crystal	symmetry	case	method	remark	result
AlGaSb (62.5% Al)/GaSb grown on InP(001)	-	-	ML-HSE06+SOC	this method failed a lab check	electron barrier from the first layer into the second 0.0 eV
In0.3125Ga0.6875As/Al0.25Ga0.75As0.375P0.625 on InAs(001)	-	-	ML-HSE06+SOC	this method failed a lab check	electron barrier from the first layer into the second 0.4 eV
Ga$_{3}$N$_{6}$Ti$_{8}$	P-6m2, #187	(10-10) face	ML-GGA-PBEsol	-	work function 3.6 eV
Ni$_{8}$O$_{32}$Sr$_{6}$Te$_{9}$	C2/c, #15	-	ML-r2SCAN+U	-	formation energy -1.7 eV per atom
Hf$_{3}$N$_{8}$Sc$_{5}$	R-3m, #166	-	ML-r²SCAN	-	mean linear thermal expansion at 300 K 7 ppm/K
MgNb$_{2}$O$_{6}$	Pbcn, #60	F atom occupying an O lattice site	ML-HSE	further charges may be stable	transition level above valence band (0/-1) 4.3 eV
Cl$_{9}$Cs$_{2}$KSb$_{2}$	C2, #5	-	ML-r2SCAN+rVV10	-	hole mass 0.9 m_e
C$_{3}$H$_{9}$NO$_{3}$S	C2/c, #15	-	ML-r2SCAN+rVV10	-	formation energy -0.5 eV per atom
BrFTl	P4/mbm, #127	-	ML-HSE	-	electronic permittivity 3.9
KTa$_{0.5}$Sb$_{0.5}$O$_{3}$/Sr$_{0.5}$Pb$_{0.5}$SnO$_{3}$ grown on PbSnO$_{3}$(001)	-	-	an ML model of a dielectric-dependent hybrid+SOC	this method failed a lab check	hole barrier from the first layer into the second -0.8 eV
Sc$_{3}$Pb/a-ZrO$_{2}$ stack	-	-	ML-r²SCAN	a learned potential made the glass	unrelaxed work of separation 3.9 J/m²
Ag$_{4}$BaS$_{2}$	Immm, #71	Ag interstitial migration, path: the easiest	ML-r2SCAN on a learned potential's paths	-	migration barrier 0.1 eV
AgMoTeO6	P-31c	-	ML-r²SCAN	-	mean electron effective mass 2.1 electron masses
C$_{11}$H$_{9}$N$_{5}$O$_{8}$	Cc, #9	-	ML-r2SCAN+rVV10	-	hole mass 11 m_e
amorphous Sb$_{33}$Te$_{59}$Se$_{8}$ (at.%)	-	-	ML-r2SCAN with HSE06's shift	a learned potential made the glass; this method failed a lab check	predicted Tauc gap 0.6 eV
CaRh$_{3}$SiZn	P-6m2, #187	-	ML-r²SCAN	-	plasma frequency 5.0 eV